Estimates for ideal, clean interfaces

Amm2 La4O4Se3(100) on F-43m CuI(100) / ML-r2SCAN+rVV10 / work per unit area to separate the interface into two free surfaces 0.47 J m⁻²
CuAu (101)/Fe2P-structured Pd<sub>2</sub>Si (0001) / ML-r2SCAN+rVV10 (remark: this method has passed no lab check, and failed one on pairs that react) / reversible work per unit area to separate the interface into two free surfaces 2.58 J m⁻²
TiSe<sub>2</sub> (0001) on a V<sub>5</sub>Si<sub>3</sub> (101) substrate / ML-r2SCAN+rVV10 / work per unit area to separate the interface into two free surfaces 1.87 J m⁻²
NiB (010) on a RhTe (10-10) substrate / ML-r2SCAN+rVV10 / work per unit area to separate the interface into two free surfaces 1.21 J m⁻²
Rh (111) on a KBr (100) substrate / ML-r2SCAN+rVV10 (remark: this method failed a lab check: work of separation) / work per unit area to separate the interface into two free surfaces 0.53 J m⁻²
Sb (0001) on a Cs<sub>2</sub>TeBr<sub>6</sub> (111) substrate / ML-r2SCAN+rVV10 (remark: this method failed a lab check: work of separation) / work per unit area to separate the interface into two free surfaces 0.23 J m⁻²
SrCN<sub>2</sub> (11-20) on a SrAs (10-10) substrate / ML-r2SCAN+rVV10 / work per unit area to separate the interface into two free surfaces 0.79 J m⁻²
cubic La (100) on a Nb<sub>4</sub>N<sub>5</sub> (100) substrate / ML-r2SCAN+rVV10 / work per unit area to separate the interface into two free surfaces 3.3 J m⁻²
Fe<sub>3</sub>Al<sub>2</sub>Si<sub>4</sub> (001) on a Li<sub>3</sub>N (10-10) substrate / ML-r2SCAN+rVV10 (remark: this method failed a lab check: work of separation) / work per unit area to separate the interface into two free surfaces 1.66 J m⁻²
Pm-3m ThTe(100) on Pm-3m NiAl(110) / ML-r2SCAN+rVV10 / work per unit area to separate the interface into two free surfaces 3.23 J m⁻²
Ta<sub>3</sub>B<sub>2</sub> (111) on a TaRu (110) substrate / ML-r2SCAN+rVV10 / work per unit area to separate the interface into two free surfaces 5.11 J m⁻²
ZrSi (111) on a Mg (10-10) substrate / ML-r2SCAN+rVV10 / work per unit area to separate the interface into two free surfaces 1.69 J m⁻²
Bi<sub>2</sub>S<sub>3</sub> (100) on a Mg<sub>2</sub>Ge (110) substrate / ML-r2SCAN+rVV10 / work per unit area to separate the interface into two free surfaces 0.8 J m⁻²
Ce(001) on HfO2(110) (polar orthorhombic hafnia structure) / ML-r2SCAN+rVV10 (remark: this method failed a lab check: a work of adhesion's change between two substrates) / reversible work per unit area to separate the interface into two free surfaces 1.97 J m⁻²
Mo (110) on a Nb<sub>3</sub>Te<sub>4</sub> (10-10) substrate / ML-r2SCAN+rVV10 / work per unit area to separate the interface into two free surfaces 2.14 J m⁻²
YB<sub>4</sub> (110) on a GaGeTe (0001) substrate / ML-r2SCAN+rVV10 (remark: this method failed a lab check: work of separation) / work per unit area to separate the interface into two free surfaces 0.98 J m⁻²
Fd-3m YIr2(110) on Fd-3m C(110) / ML-r2SCAN+rVV10 (remark: this method failed a lab check: work of separation) / work per unit area to separate the interface into two free surfaces 4.31 J m⁻²
Pd (110) on a Rb<sub>2</sub>PtC<sub>2</sub> (10-10) substrate / ML-r2SCAN+rVV10 (remark: this method failed a lab check: work of separation) / work per unit area to separate the interface into two free surfaces 0.65 J m⁻²
Cr<sub>2</sub>AlC (10-10) on a TbZn (100) substrate / ML-r2SCAN+rVV10 / work per unit area to separate the interface into two free surfaces 2.87 J m⁻²
Pm-3m KMgH3(110) on I-42d ZnSiAs2(110) / ML-r2SCAN+rVV10 / work per unit area to separate the interface into two free surfaces 1.21 J m⁻²
SrMg<sub>2</sub>N<sub>2</sub> (0001) on an InSe (0001) (P-6m2) substrate / ML-r2SCAN+rVV10 / work per unit area to separate the interface into two free surfaces 0.44 J m⁻²
I41/amd TbPO4(100) on I-42m Cu2CdSnTe4(101) / ML-r2SCAN+rVV10 / work per unit area to separate the interface into two free surfaces 0.41 J m⁻²
Pm-3m RuAl(110) on I4/mmm CsAuCl3(112) / ML-r2SCAN+rVV10 (remark: this method failed a lab check: work of separation) / work per unit area to separate the interface into two free surfaces 1.5 J m⁻²
Mo<sub>3</sub>Ga (100) on a ZrTe (10-10) substrate / ML-r2SCAN+rVV10 / work per unit area to separate the interface into two free surfaces 1.65 J m⁻²